Surrogate-model predictions for materials that may not exist (not calculations)

[ML-r2SCAN with HSE06 band edges] rhombohedral GeNiO3 [R-3], Al replacing Ge, in the growth that favours it most (remark: further charges may be stable): midgap formation energy = 0.30 eV
[ML-r2SCAN+rVV10 with HSE06 band edges] Hf(HPO4)2·H2O [P21/c], Cl on O's site, in the growth that favours it most (remark: further charges may be stable): midgap formation energy = 1.64 eV
[ML-r2SCAN with HSE06 band edges] Mg2V2O7 [P21/c], Pm on Mg's site, in the growth that favours it most (remark: further charges may be stable): midgap formation energy = 0.79 eV
[ML-r2SCAN+rVV10 with HSE06 band edges] CuGaTe2 [I-42d], Mg on Cu's site, in the growth that favours it most (remark: further charges may be stable): midgap formation energy = 0.78 eV
[an ML model of the study of a defect (r2SCAN, against HSE06's band edges)] monoclinic GaLi5Ni4O12Ti2 [C2], Co replacing Ni (remark: further charges may be stable): E_form (mid-gap Fermi level, growth conditions favoring the defect) = 0.24 eV
[ML-r2SCAN+rVV10 with HSE06 band edges] hexagonal AsBaLi [P-6m2], Zn replacing Li, in the growth that favours it most (remark: further charges may be stable): midgap formation energy = 0.12 eV
[ML-r2SCAN+rVV10 with HSE06 band edges] trigonal BaMg2P2 [P-3m1], Y replacing Ba, in the growth that favours it most (remark: further charges may be stable): midgap formation energy = 0.08 eV
[an ML model of the study of a defect (r2SCAN, against HSE06's band edges)] tetragonal zinc orthosilicate [I-42d], Cu replacing Si (remark: further charges may be stable): E_form (mid-gap Fermi level, growth conditions favoring the defect) = 3.35 eV
[ML-r2SCAN with HSE06 band edges] hexagonal La2MgS5Sr [P63], F replacing S, in the growth that favours it most (remark: further charges may be stable): midgap formation energy = -0.25 eV
[ML-r2SCAN with HSE06 band edges] Li3NbO4 [I-43m], interstitial H, in the growth that favours it most (remark: further charges may be stable): midgap formation energy = 0.63 eV
[ML-r2SCAN with HSE06 band edges] monoclinic P3Sr [C2/m], Pt replacing P, in the growth that favours it most (remark: further charges may be stable): midgap formation energy = 1.75 eV
[an ML model of the study of a defect (r2SCAN, against HSE06's band edges)] ZnGaPS [R3m], Ag on P's site (remark: further charges may be stable): E_form (mid-gap Fermi level, growth conditions favoring the defect) = 2.19 eV
[ML-r2SCAN+rVV10 with HSE06 band edges] Y3Au3Bi4 [I-43d], Te on Bi's site, in the growth that favours it most (remark: further charges may be stable): midgap formation energy = 0.62 eV
[an ML model of the study of a defect (r2SCAN+rVV10, against HSE06's band edges)] triclinic Ge4S3Se [P-1], Br replacing S (remark: further charges may be stable): E_form (mid-gap Fermi level, growth conditions favoring the defect) = 1.11 eV
[ML-r2SCAN+rVV10 with HSE06 band edges] monoclinic NaCl·2H2O [P21/c], O on the Cl site, in the growth that favours it most (remark: further charges may be stable): midgap formation energy = 1.49 eV
[an ML model of the study of a defect (r2SCAN, against HSE06's band edges)] monoclinic As3KSi8 [P21/m], Pd interstitial (remark: further charges may be stable): E_form (mid-gap Fermi level, growth conditions favoring the defect) = 1.27 eV